Approximate values from a learned model for possibly hypothetical materials

Crystal  Space group  Case  Theory  Remark  Result
ScThCu  No. 12  -  ML-DFT (r2SCAN)  -  plasma frequency 3.06 eV
ML MoSi<sub>2</sub>N<sub>4</sub>/Sb(01-12) interface  -  -  ML-r2SCAN+rVV10  -  rigid work of separation 0.31 J/m^2
TlBi<sub>2</sub>In<sub>3</sub>S<sub>9</sub>  No. 11  -  ML-r2SCAN and HSE06  -  electronic dielectric constant 8.0
Ta<sub>4</sub>Ru<sub>5</sub>Ga  No. 123  (114)-oriented surface  ML-RPBE  -  HCOO adsorption energy (RPBE) -2.39 eV
K<sub>4</sub>ZrO<sub>4</sub>  No. 2  -  ML-DFT (r2SCAN)  -  m<sub>h</sub>* 14.5 mₑ
Zn<sub>4</sub>GeS<sub>2</sub>O<sub>4</sub>  No. 2  -  ML-r2SCAN+rVV10  -  m<sub>e</sub>* 0.28 mₑ
CsRbSe  No. 12  -  ML-r2SCAN+rVV10  -  shear modulus μ 5.7 GPa
ordered AlAs<sub>0.5</sub>P<sub>0.5</sub>  No. 115  P on the Al site  ML-hybrid DFT (HSE06)  further charges may be stable  transition level ε(0/1−) measured from the VBM 2.06 eV